- orthorhombic Bi$_4$Sb$_2$O$_9$ (#39): ML-r2SCAN+rVV10 hole eff. mass 1.90 m₀